Neural-network predictions:

With ML-r²SCAN and HSE06, we obtain for LaPaN2Te (I4mm) a static ε_r of 33.5.
With ML-r²SCANh, we obtain for CaMg₂O₄Sr (P2/c) a static ε_r of 16.8.
Calculations on FeNa₂S₃ (P2₁) (temperature: 300 K) with ML-DFT (r2SCAN) yield an isotopically pure lattice thermal conductivity of 0.90 W/(m·K).
Calculations on AsIMg₂ (Pbca) with ML-r²SCAN+rVV10 yield a predicted electronic band gap of 2.40 eV.
Calculations on Be₃MgN₄Ti (Pmmn) with ML-QSGW yield a predicted electronic band gap of 4.32 eV.
With ML-r²SCAN+rVV10, we obtain for Au₂Cs₂Te₄Th (C2/m) a m_e* of 0.59 m0.
Calculations on C₃Sc₂Si₃Ta₄ (C2/c) with ML-DFT (r2SCAN) yield a predicted electronic band gap of 0.00 eV.
With ML-r²SCAN+rVV10 with HSE06 band edges, we obtain for rhombohedral In₅Cl₉ (101̄1) on pyrite-type RuTe₂ (100) a valence-band edge of the film above that of the substrate of -1.50 eV.